Estimates for ideal, clean interfaces

* Li(100)/Ir(111) junction: ML-r2SCAN+rVV10 work of separation (WoS) 3.39 J m⁻²
* PaAs(100)/Fe3Si(100) junction: ML-r2SCAN+rVV10 work of separation (WoS) 3.89 J m⁻²
* Pm-3m PrMg(110) on Pm-3m ThTe(110): ML-r2SCAN+rVV10 work of separation (WoS) 1.69 J m⁻²
* Pm-3m ScRh3(111) on R-3m HgIn(01-12): ML-r2SCAN+rVV10 work of separation (WoS) 2.71 J m⁻²
* MgB2(10-10)/YVO4(100) junction: ML-r2SCAN+rVV10 (remark: this method failed a lab check: work of separation) work of separation (WoS) 1.67 J m⁻²
* CuPd(110) on YPO4(100) (zircon structure): ML-r2SCAN+rVV10 (remark: this method failed a lab check: a work of adhesion's change between two substrates) interfacial cleavage energy 0.85 J m⁻²
* Cmcm ZrSi2(021) on Pmmn RuB2(110): ML-r2SCAN+rVV10 work of separation (WoS) 2.78 J m⁻²
* hexagonal NbN(10-10)/ZrRh3(100) junction: ML-r2SCAN+rVV10 work of separation (WoS) 3.39 J m⁻²